Task: estimate the ML-r2SCAN result for Al$_{5}$P$_{3}$Se$_{2}$S [Pmm2, #25].
Answer: largest clamped film e31f 0.169 C/m²